ML estimates for known or invented materials

[ML-r²SCAN] Y4CaAg (R-3m): Drude plasma energy (maximum over directions) = 2.31 eV
[ML-r²SCAN] Ta₄W₃Sb (Pmmm, No. 47): Drude plasma energy (maximum over directions) = 4.51 eV
[ML-r²SCAN] LuF₃Al₇ (P321, No. 150): Drude plasma energy (maximum over directions) = 4.15 eV
[ML-r²SCAN] Ti3MgO3 (P4mm): Drude plasma energy (maximum over directions) = 3.03 eV
[ML-r²SCAN] Y2Zr10Al10Cr3Cu5Ir10 (R3m): Drude plasma energy (maximum over directions) = 1.85 eV
[ML-r²SCAN] ZnPt₆Ga₄ (P-6m2, No. 187): Drude plasma energy (maximum over directions) = 4.84 eV
[ML-r²SCAN] Ti₃ZnN (Cmmm, No. 65): Drude plasma energy (maximum over directions) = 3.31 eV
[ML-r²SCAN] Y₂GeAgGa₂ (P3m1, No. 156): Drude plasma energy (maximum over directions) = 3.45 eV
[ML-r²SCAN] SrPdAs (P-6m2, No. 187): Drude plasma energy (maximum over directions) = 5.60 eV
[ML-r²SCAN] Mg₂Zr₁₂P₇ (P-6, No. 174): Drude plasma energy (maximum over directions) = 2.52 eV
[ML-r²SCAN+rVV10] Ba₅Ca₅Bi₃As₁₂ (P4/nmm, No. 129): Drude plasma energy (maximum over directions) = 3.83 eV
[ML-r²SCAN] SrLaZn₄ (P3m1, No. 156): Drude plasma energy (maximum over directions) = 3.55 eV